A fitted model's guesses

| crystal | space group | system | method | diffusion barrier [eV] |
|---|---|---|---|---|
| BC2As | I-42d | As migration by the vacancy mechanism, charge: 3, path: the easiest | ML-r2SCAN on a learned potential's paths | 3.41 |
| Rb₂Pb₂Te₃ | Pnma, orthorhombic | migration of the Pb interstitial, path: the easiest | ML-r2SCAN+rVV10 on a learned potential's paths | 0.41 |
| LiBa₄U₃O₁₂ | P2₁3, cubic | Ba vacancy migration, ion charge: 2, path: the easiest | ML-r2SCAN+U on a learned potential's paths | 1.98 |
| Sr5Sn2P6 | Pbam | P migration by the interstitial mechanism, path: the easiest | ML-HSE06 on a learned potential's paths | 0.97 |
| Ca₄SeS₃ | P-43m, cubic | migration of the S interstitial, path: the easiest | ML-HSE06 on a learned potential's paths | 0.67 |
| Ba₂LaBiO₆ | P2₁/c, monoclinic | O vacancy migration, ion charge: -2, path: the easiest | ML-r2SCAN on a learned potential's paths | 0.69 |
| Na₂TiCl₄ | Pbam, orthorhombic | Na vacancy migration, ion charge: 2, path: the easiest | ML-r2SCAN+U+rVV10 on a learned potential's paths | 0.38 |
| As2Te3 | C2/m | As migration by the interstitial mechanism, charge: 3, path: the easiest | ML-r2SCAN+rVV10 on a learned potential's paths | 0.54 |
| Ti₂ZnN | P6₃/mmc, hexagonal | Zn vacancy migration, path: the easiest | ML-r2SCAN on a learned potential's paths | 0.40 |
| BeGeN₂ | Pna2₁, orthorhombic | Be vacancy migration, ion charge: 2, path: the easiest | ML-HSE06 on a learned potential's paths | 2.19 |
| ScRuRhAl | Pmmm, orthorhombic | Al vacancy migration, path: the easiest | ML-r2SCAN on a learned potential's paths | 2.02 |
| ZnNi3O4 | R3m | Ni migration by the vacancy mechanism, charge: 2, path: the easiest | ML-r2SCAN+U on a learned potential's paths | 1.23 |